Estimated by a model fitted to DFT

[surrogate HSE06] α-quartz SiO2, nearest-neighbour configuration of Hf at a site normally held by Si and interstitial N (remark: shallow levels aren't counted): +1/0 thermodynamic level below the CBM = 5.14 eV
[ML-estimated HSE06] 4H-SiC [P63mc], Al substituting for Si in the first coordination shell of N at an interstitial site (remark: shallow levels aren't counted): thermodynamic charge transition level (+1/0) from the valence band = 0.53 eV
[estimated HSE06] SiGe, ordered as zinc blende (the real alloy is random), Re on Ge's site next to interstitial Ni: binding energy (positive if they attract) (Re_Ge(+1) + Ni_i(0) → Re_Ge–Ni_i(+1)) = 0.29 eV
[ML-estimated HSE06] ZnS, Si atom at an interstitial site, q = -2, zinc-blende: activation energy for migration = 1.01 eV
[estimated HSE06] anatase TiO2, extra H atom between lattice sites and B on the Ti sublattice side by side: E_B (neutral) = 3.44 eV
[ML-HSE06] monoclinic HfO2, nearest-neighbour pair of In occupying one Hf site and P on the Hf sublattice (remark: shallow levels aren't counted): ε(+1/0) referenced to the valence band edge = 0.63 eV
[ML-estimated HSE06] h-BN, Hf on B's site next to interstitial Cl: complex binding energy with E_F at the valence band's top = -0.25 eV
[ML-predicted HSE06] β-Ga2O3, Y_Ga substitutional defect directly beside W at a site normally held by Ga (remark: shallow levels aren't counted): transition level above valence band (+3/+2) = 1.8 eV
[ML-HSE06] β-Si3N4 [P63/m], Ca occupying one Si site and Al on the Si sublattice side by side (remark: shallow levels aren't counted): depth of the -2/-3 level below the CBM = 2.99 eV
[ML-predicted HSE06] periclase (MgO), Sc substituting for Mg and P on the O sublattice on neighbouring sites: Fermi-level-dependent binding energy at the conduction band's bottom = 0.59 eV
[ML-HSE06] θ-Al2O3, F at a site normally held by O with Sc substituting for Al as its nearest neighbour: pair binding energy at total charge +1 = 0.2 eV
[ML-HSE06] InGaZnO4 [P2/m], complex of the Mg-on-In substitution and an interstitial Cr atom at nearest-neighbour separation, an ordered alloy (remark: shallow levels aren't counted): transition level above valence band (+1/0) = 2.48 eV